Surrogate-model predictions

Compound; Space group; Case; Method; Result
zinc-blende SiGe; -; C_i interstitial beside phosphorus replacing a germanium atom, an ordered alloy; ML-estimated HSE06; energy released by the reaction P_Ge(+1) + C_i(-2) → P_Ge–C_i(-1) 1.4 eV
zinc-blende ZnS; -; Ga occupying one Zn site next to Na on the Zn sublattice; ML-HSE06; defect-pair binding energy for Ga_Zn(+1) + Na_Zn(-1) → Ga_Zn–Na_Zn(0) 0.54 eV
quartz-type GeO2; -; 1NN complex of the Na_Ge substitutional defect with interstitial C; ML-estimated HSE06; energy released by the reaction Na_Ge(0) + C_i(+2) → Na_Ge–C_i(+2) 2.96 eV
tungstenite (WS2); P63/mmc; interstitial Li atom adjacent to substitutional N on the S site; ML-predicted HSE06; binding energy associated with N_S(-1) + Li_i(+1) → N_S–Li_i(0) 0.92 eV
beta-Ga2O3; C2/m; single Ta atom replacing Ga as a nearest neighbour of substitutional S on the O site; ML-estimated HSE06; complex binding energy for total charge +1 -0.24 eV
MgO; Fm-3m; Ca_Mg-Na_Mg complex; ML-estimated HSE06; binding energy in the neutral charge state 0.24 eV
wurtzite GaN; P63mc; P_Ga-Ti_Ga pair; ML-estimated HSE06; energy lowering upon pairing, P_Ga(0) + Ti_Ga(0) → P_Ga–Ti_Ga(0) 0.56 eV
crystalline InGaZnO4, with Ga and Zn ordered in rows; -; Nb on Zn's site next to Ti on In's site; ML-HSE06; binding energy (positive if they attract) (Fermi level at the valence band's top) -0.62 eV
germanium; -; As in place of one Ge atom paired with a Na atom at an interstitial site; estimated HSE06; binding energy of the pair in charge state 0 0.11 eV
α-quartz SiO2; -; Y_Si substitutional defect paired with Zr occupying one Si site at nearest-neighbour distance; ML-estimated HSE06; neutral complex dissociation energy 0.42 eV
bulk 2H-MoS2; -; 1NN complex of an interstitial Be atom with a single Li interstitial; estimated HSE06; binding energy, neutral complex from neutral partners 0.28 eV
c-In2O3; -; substitutional Ca on the In sublattice beside C on the In site; ML-HSE06; Fermi-level-dependent binding energy at the host's own trapped hole's level 0.94 eV
zinc-blende InP; -; Y substituting for In immediately neighbouring C substituting for P; ML-estimated HSE06; complex binding energy, C_P(-1) + Y_In(0) + h⁺ → C_P–Y_In(0) 0.15 eV
monoclinic ZrO2; -; In_Zr-Nb_Zr pair; ML-HSE06; pair binding energy (In_Zr(-1) + Nb_Zr(0) → In_Zr–Nb_Zr(-1)) 0.07 eV
hafnon, HfSiO4; -; substitutional Y on the Hf site directly beside the Ba_Hf substitutional defect; ML-estimated HSE06; pair binding energy (Ba_Hf(+1) + Y_Hf(-1) → Ba_Hf–Y_Hf(0)) 0.25 eV
alpha-Al2O3; R-3c; first-neighbour pair formed by a single N interstitial and Ga occupying one Al site; ML-HSE06; binding energy (positive if they attract) (Ga_Al(0) + N_i(+3) → Ga_Al–N_i(+3)) 0.31 eV
monoclinic HfO2; -; substitutional tellurium on the oxygen sublattice paired with an oxygen atom at an interstitial site; ML-predicted HSE06; complex binding energy for total charge +6 3 eV
cubic diamond (C); -; Al on C's site next to Re on C's site; ML-estimated HSE06; defect-pair binding energy for Al_C(-1) + Re_C(+1) → Al_C–Re_C(0) 1.21 eV
zinc-blende ZnTe; -; Br on Te's site next to C on Te's site; ML-estimated HSE06; binding energy (positive if they attract) (between neutral defects) 2.25 eV
zinc-blende GaAs; -; B at a site normally held by Ga next to the Be-on-Ga substitution; ML-estimated HSE06; binding energy (positive if they attract) (between neutral defects) -0.07 eV
HfZrO4; Pc; Si_Hf substitutional defect next to a single In atom replacing Hf, an ordered alloy; ML-estimated HSE06; complex binding energy, In_Hf(-1) + Si_Hf(+1) → In_Hf–Si_Hf(0) 0.45 eV
diamond cubic Si; -; Be_Si-C_i pair; ML-HSE06; binding energy of the neutral pair 2.79 eV
3C-SiC; -; extra Cu atom between lattice sites immediately neighbouring the P-on-Si substitution; ML-HSE06; defect-pair binding energy for P_Si(+1) + Cu_i(-1) → P_Si–Cu_i(0) 0.73 eV
rutile SnO2; -; Ge at a Sn site next to substitutional Zn on the Sn sublattice; surrogate HSE06; pair binding energy (Ge_Sn(0) + Zn_Sn(-2) → Ge_Sn–Zn_Sn(-2)) 0.14 eV
Si2N2O; Cmc21; O_Si-S_N pair; ML-HSE06; association energy for O_Si(-2) + S_N(0) → O_Si–S_N(-2) 4.65 eV
wurtzite AlN; P63mc; Ta on the Al sublattice directly beside the Zn-on-Al substitution; surrogate HSE06; complex binding energy, Ta_Al(+2) + Zn_Al(-1) → Ta_Al–Zn_Al(+1) 1.17 eV
tetragonal SrTiO3; -; As on O's site next to a vacancy of O; ML-predicted HSE06; charge-conserving binding energy for As_O(+5) + v_O(+2) + h⁺ → As_O–v_O(+8) 0.21 eV
zircon, ZrSiO4; -; Sn on Si's site next to a vacancy of Si; ML-predicted HSE06; complex binding energy for total charge +1 1.17 eV
cubic Sc2O3; -; Hf-on-Sc substitution as a nearest neighbour of As substituting for Sc; ML-estimated HSE06; energy gain upon As_Sc(-2) + Hf_Sc(-1) → As_Sc–Hf_Sc(-3) 0.94 eV